Machine-learning estimates, not calculations

- β-Si3N4, Hf substituting for Si next to Nb at a Si site: estimated HSE06 neutral-state association energy 0.4 eV
- monoclinic HfO2, C substituting for Hf next to the Na interstitial: surrogate HSE06 energy lowering upon pairing, C_Hf(0) + Na_i(+1) → C_Hf–Na_i(+1) 1.17 eV
- wurtzite ZnO (P63mc), Te_O-N_i pair: ML-estimated HSE06 complex binding energy for total charge -1 -0.02 eV
- 4H-SiC, complex of Li on the Si site and S on the Si site: ML-HSE06 Fermi-level-dependent binding energy at mid-gap 2.75 eV
- zinc-blende GaAs (F-43m), Li at an interstitial site and Hf on the Ga sublattice side by side: surrogate HSE06 defect-pair binding energy for Hf_Ga(+1) + Li_i(+1) → Hf_Ga–Li_i(+2) -0.26 eV
- rutile TiO2, Be_Ti-F_O pair: estimated HSE06 complex binding energy, Be_Ti(0) + F_O(+1) → Be_Ti–F_O(+1) 0.37 eV
- alpha-SnO (P4/nmm), first-neighbour pair formed by Y on the Sn sublattice and substitutional Mg on the Sn site: ML-predicted HSE06 binding energy (positive if they attract) (Mg_Sn(-2) + Y_Sn(+1) → Mg_Sn–Y_Sn(-1)) 0.56 eV
- zinc-blende CdTe, nearest-neighbor pair of interstitial potassium and bromine substituting for tellurium: ML-estimated HSE06 binding energy of the 0 complex -0.05 eV
- Hf0.5Zr0.5O2 in hafnia's polar orthorhombic form, with Hf and Zr in alternate (001) planes, Na on the Hf sublattice with interstitial Be as its nearest neighbour: surrogate HSE06 binding energy (positive if they attract) (Fermi level at mid-gap) 1.86 eV
- monoclinic ZrO2, Sc_Zr-W_Zr pair: ML-HSE06 E_B (neutral) 3.23 eV
- quartz-type GeO2, V_Ge-V_Ge complex: ML-predicted HSE06 binding energy (positive if they attract) (v_Ge(0) + v_Ge(0) → v_Ge–v_Ge(0)) 2.2 eV
- β-Ga2O3, nearest-neighbour configuration of a single Li interstitial and Mo on the Ga sublattice: estimated HSE06 equilibrium binding energy at mid-gap -0.35 eV